Approximate values from a learned model for known or invented materials

formula & space group & functional & result \\
\hline
BaMg$_3$Br$_8$ & I4/mmm, #139 & ML-r2SCAN+rVV10 & hole density of states mass 4.5 m_e \\
Tl2SiF6 & R-3m & ML-r²SCAN & predicted least direct gap with spin-orbit coupling 5.30 eV \\
Zr(BH4)2F2 & Fmm2 & ML-r2SCAN+rVV10 & predicted least direct gap 4.67 eV \\
Mn2Ni8Ga3Mg2Si & P4mm & ML-r²SCAN & largest atomic moment 3.65 μB \\